| crystal | space group | functional | plasma frequency [eV] |
|---|---|---|---|
| rhombohedral Au2RhCu | No. 166 | ML-r2SCAN | 5.9 |
| orthorhombic MoRhB | No. 62 | ML-r2SCAN | 2.4 |